Rough figures, taken from calculations and perturbed at random

When a Zr atom occupying a Hf lattice site complexed with an O vacancy in polar orthorhombic HfO2 in Pca2_1, No. 29 is calculated with approximate HSE06, the binding energy (positive if they attract) (Zr_Hf(0) + v_O(0) → Zr_Hf–v_O(0)) is 0.21 eV.
When a La atom occupying a Zr lattice site complexed with a Si atom occupying a Hf lattice site in hafnium zirconium oxide HfZrO4 in Pc, No. 7 (an ordered alloy) is calculated with approximate HSE06, the binding energy (positive if they attract) (La_Zr(-1) + Si_Hf(+1) → La_Zr–Si_Hf(0)) is 0.6 eV.